Provenance: each value below was estimated by a machine-learned model emulating the named method, and none was calculated or measured. Some random noise has been added.

With exchange and correlation described by ML-estimated r2SCAN+rVV10, the interfacial work of separation (both surfaces relaxed, impurity retained by the one that binds it more strongly) for Au(111) on rock salt-type TiN(001) with an amount of F equivalent to 1 ML where the two meet (remark: this method has passed no lab check, and failed one on pairs that react) is 0.8 J/m².
Going by ML-estimated r2SCAN, the relaxed work of separation (impurity left on the energetically preferred surface) for La(111) on Hf-ended HfB2(0001) (aluminium diboride structure) with 1.33 ML of Cl where the two meet (remark: not checked against measurements) should be about 0.58 J/m2.
The work of separation (relaxed, with the impurity staying on whichever surface gives the lower energy) that ML-estimated r2SCAN+rVV10 assigns to B-ended aluminium diboride-type AlB2(0001) covered first with S at a dose of 9.2e14 cm^-2 and then with Cd(0001) (remark: this method has passed no lab check, and failed one on pairs that react) is 0.5 J/m2.
According to ML-estimated r2SCAN, the relaxed separation work for Zr-ended ZrB2(0001) (aluminium diboride structure) covered first with S at 9.9 atoms per nm² and then with Cu(111) (remark: not checked against measurements) equals about 1.2 J/m2.
ML-estimated r2SCAN+rVV10 | Ir(001) on ZrSiO4(100) (zircon structure) with C at 11.0 atoms per nm² between them (remark: this method failed a lab check: a work of adhesion's change between two substrates) | relaxed work of separation (impurity left on the energetically preferred surface) | about 0.6 J/m²
At the ML-estimated r2SCAN level, the separation energy per unit area (after relaxation, impurity kept on the side that minimizes the energy) for the Na(110)/TaN-ended ε-TaN-type TaN(0001) interface with B at a coverage of 1 ML (remark: not checked against measurements) is about 1.2 J/m2.
Within ML-estimated r2SCAN+rVV10, the separation energy per unit area (after relaxation, impurity kept on the side that minimizes the energy) for Ni(111) on Ga2O3(0001) (corundum structure) with P at a coverage of 1/4 ML trapped beneath the film (remark: this method failed a lab check: a work of adhesion's change between two substrates) comes to 1.4 J/m².
